Neither calculated nor measured, every value below is a machine-learned model's estimate of what the named method would find. Some random noise has been added.

Note on a defect pair of a tellurium atom occupying a sulfur lattice site and an aluminum interstitial in tungstenite (tungsten disulphide) (No. 194): binding energy (> 0 is attractive) for neutral pair from neutral constituents with ML-predicted DFT-HSE06 is about 0.28 eV.
If you need the binding energy (positive if they attract) (between neutral defects) for a nearest-neighbor Cr_Al–Pd_i pair in zincblende aluminium arsenide, ML-predicted DFT-HSE06 gives 0.71 eV.
For the Mo–Ru complex (Mo_Ga–Ruᵢ) in GaP, the ML-predicted DFT-HSE06 association energy (> 0 is attractive) for neutral pair from neutral constituents is about 1.1 eV.
The interfacial segregation energy for a single manganese interstitial at an interface site in the ZrSi2 (C49)/Ge(110) stack (remark: an idealized interface), according to ML-predicted DFT-r2SCAN, is -4.79 eV.
The table lists the ML-predicted DFT-r2SCAN relaxed separation work (lower of the values for leaving the impurity on the film or on the substrate) for an overlayer of CuPd(110) on LaAlO3(10-14) (rhombohedral perovskite structure) with hydrogen impurities at 9.9e14 cm⁻² at the buried interface (remark: not checked against measurements) as 1.0 J m-2.
Checked the ML-predicted r2SCAN+rVV10 relaxed adhesion energy (work per area to split the interface, minimized over which surface keeps the impurity) for the interface between Re(0001) and VB(111) (CrB structure) containing 10.5 atoms of carbon per square nanometre (remark: this method has passed no lab check, and failed one on pairs that react) and got about 4.46 J m-2.
In the case of a nearest-neighbor Si_Ge–Hf_Ge pair in α-quartz GeO2 (P3121, #152), the binding energy (positive if they attract) (between neutral defects) from ML-predicted DFT-HSE06 is 0.3 eV.
